Rough figures, taken from calculations and perturbed at random.

Using approximate r²SCAN, we find that the migration energy in the (0 0 1) plane for silicon diffusing interstitially in bulk 2H-WS2 (q=0) is about 1.04 eV.
The approximate r²SCAN number for the solute–vacancy pair binding energy (negative = repulsive) of the silicon–vacancy pair moving on the tungsten sublattice in bcc W is about 0.37 eV.
Density functional theory with approximate r²SCAN puts the energy for In-site substitution in the second In0.25Ga0.75As atomic layer with respect to the main interfacial site for Sc in place of Ga or In at the interface of In0.25Ga0.75As on GaAs(001) (1.56×10¹⁴ per cm²) at about 0.3 eV.
Approximate r²SCAN | Fe on Ti's site in tetragonal SrTiO3 (I4/mcm) (remark: sensitive to the host's soft mode; the perfect host can distort, which the reference lacks) | metastable (-/0) charge transition level above the VBM | about 0.6 eV
